Estimated by a model fitted to DFT

ML-estimated r2SCAN+rVV10 run on I4/mmm Na2HgO2(001) on Fm-3m AgBr(100) finished: work of separation W_sep = 0.38 J m-2
ML-estimated r2SCAN+rVV10 run on Ta5N6(10-10)/GdNbO4(110) junction (remark: this method failed a lab check: work of separation) finished: work of separation W_sep = 2.12 J m-2
ML-estimated r2SCAN+rVV10 run on tetragonal YSi2(001)/LiCoO2(10-14) junction (remark: this method failed a lab check: work of separation) finished: work of separation W_sep = 1.7 J m-2
ML-estimated r2SCAN+rVV10 run on HoHg(111)/TaB(010) junction finished: work of separation W_sep = 3.51 J m-2
ML-estimated r2SCAN+rVV10 run on TiSe2(0001)/Bi2Ru2O7(100) junction finished: work of separation W_sep = 0.61 J m-2
ML-estimated r2SCAN+rVV10 run on Fm-3m NaF(100) on Fm-3m RaF2(111) finished: work of separation W_sep = 0.69 J m-2
ML-estimated r2SCAN+rVV10 run on R-3m Y2C(0001) on P42/mnm MgF2(101) (remark: this method failed a lab check: work of separation) finished: work of separation W_sep = 1.01 J m-2
ML-estimated r2SCAN+rVV10 run on Pt3Sn(111) on LaScO3(100) (orthorhombic perovskite structure) (remark: this method failed a lab check: a work of adhesion's change between two substrates) finished: work of separation W_sep = 1.24 J m-2
ML-estimated r2SCAN+rVV10 run on ScGe2(001)/Sb2S3(100) junction (remark: this method failed a lab check: work of separation) finished: work of separation W_sep = 1 J m-2
ML-estimated r2SCAN+rVV10 run on P-31m Ta2N(10-10) on P42/mmc PtS(112) (remark: this method failed a lab check: work of separation) finished: work of separation W_sep = 3.42 J m-2
ML-estimated r2SCAN+rVV10 run on Ca3VN3(010)/Ba5Nb4O15(0001) junction finished: work of separation W_sep = 1.02 J m-2
ML-estimated r2SCAN+rVV10 run on Cmcm YSi(001) on Fm-3m Cu(111) finished: work of separation W_sep = 2.29 J m-2